Values estimated by a neural network for materials that may not exist:

We ran ML-r2SCAN on Zr3Ti4Al3V8Rh3 (space group Cm) and found that its transverse sound velocity is 3.15 km s⁻¹.

We ran ML-r2SCAN on Sc6ZnCdSeO (space group Pmmm, No. 47) and found that its transverse sound velocity is 3.44 km s⁻¹.

When Sr2Pd3AlGa4 (space group P-4m2) is calculated with ML-r2SCAN, the transverse sound velocity is 1.86 km s⁻¹.

When TaMo2B6 (space group P6/mmm, No. 191) is calculated with ML-r2SCAN, the transverse sound velocity is 4.79 km s⁻¹.

When Sc2Re3Ir (space group P63/mmc) is calculated with ML-r2SCAN, the transverse sound velocity is 2.51 km s⁻¹.

When ZrSc4Ag4Ge8Ru2 (space group P4/nmm, No. 129) is calculated with ML-r2SCAN, the transverse sound velocity is 2.64 km s⁻¹.

When silver dithionate (space group P21/c, No. 14) is calculated with ML-r2SCAN, the transverse sound velocity is 1.31 km s⁻¹.

We ran ML-r2SCAN on YMoBi (space group Imma, No. 74) and found that its transverse sound velocity is 2.15 km s⁻¹.

We ran ML-r2SCAN on Hf2Co (space group I4/mmm, No. 139) and found that its transverse sound velocity is 2.38 km s⁻¹.

We ran ML-r2SCAN on Na2LiAlAs2 (space group Cmce, No. 64) and found that its transverse sound velocity is 2.94 km s⁻¹.

When PrAuIn (space group P-62m) is calculated with ML-r2SCAN, the transverse sound velocity is 1.85 km s⁻¹.

We ran ML-r2SCAN on Pb2CuOsLa6 (space group Fm-3m) and found that its transverse sound velocity is 1.75 km s⁻¹.

When PrNi2As2 (space group I4/mmm, No. 139) is calculated with ML-r2SCAN, the transverse sound velocity is 2.58 km s⁻¹.

When SrS9Ge4 (space group I4/mcm, No. 140) is calculated with ML-r2SCAN, the transverse sound velocity is 2.22 km s⁻¹.

We ran ML-r2SCAN on Pb5Ga2Sb (space group I4/mcm, No. 140) and found that its transverse sound velocity is 1.041 km s⁻¹.

We ran ML-r2SCAN on MnNiAs2 (space group Pmn21) and found that its transverse sound velocity is 2.52 km s⁻¹.

We ran ML-r2SCAN on BaNd6Y2Ga3Au2 (space group Pc, No. 7) and found that its transverse sound velocity is 1.64 km s⁻¹.

When CaMgCu2Ge2 (space group P-3m1, No. 164) is calculated with ML-r2SCAN, the transverse sound velocity is 2.99 km s⁻¹.

When LiMgGaP2 (space group Fdd2, No. 43) is calculated with ML-r2SCAN, the transverse sound velocity is 3.66 km s⁻¹.

When PdSeBi (space group Cmcm) is calculated with ML-r2SCAN, the transverse sound velocity is 1.48 km s⁻¹.

We ran ML-r2SCAN on TaMnSb3O11 (space group R-3c, No. 167) and found that its transverse sound velocity is 3.74 km s⁻¹.

When TlNiInI6 (space group P312) is calculated with ML-r²SCAN+U+rVV10, the transverse sound velocity is 1.21 km s⁻¹.

When RaNa3Ag2Cl7 (space group P3) is calculated with ML-r2SCAN, the transverse sound velocity is 1.62 km s⁻¹.

We ran ML-r2SCAN on K8Tl3Ta2O6F9 (space group I4/mmm, No. 139) and found that its transverse sound velocity is 1.99 km s⁻¹.